{"compound": "germanium (001)/tungsten carbide interface", "method": "ML-r2SCAN with HSE06 band edges", "remark": "this method failed a lab check", "ΦBn [eV]": 0.56}
{"compound": "SrCaY8Zn2Pt8", "space_group": "R3m", "method": "ML-r2SCAN", "rigidity modulus [GPa]": 27.3}
{"compound": "β-Ga2O3 (100)/ditantalum silicide interface", "method": "ML-r2SCAN with HSE06 band edges", "remark": "this method failed a lab check", "ΦBn [eV]": 0.28}
{"compound": "Ba8SrIn4O15", "space_group": "P321", "method": "ML-HSE06", "high-frequency dielectric constant ε∞": 3.61}
{"compound": "chlorine in aluminum at 900 K", "method": "ML-r2SCAN", "GB segregation free energy [eV]": -1.38}
{"compound": "Al12ZnFe4Pd", "space_group": "P-1", "method": "ML-r2SCAN+U", "remark": "without LO-TO splitting", "highest phonon wavenumber at q = 0 (without LO–TO splitting) [cm⁻¹]": 429}
{"compound": "Al3Ba on amorphous Al2O3", "method": "ML-r2SCAN", "remark": "a learned potential made the glass; this method failed a lab check", "effective work function [eV]": 3.32}
{"compound": "Ga0.5625In0.4375As/In0.125Ga0.875As0.1875Sb0.8125 heterojunction on a (110) InAs substrate", "method": "ML-HSE06 + spin-orbit coupling", "remark": "this method failed a lab check", "valence band offset ΔEv (positive if lower in the second layer) [eV]": -0.39}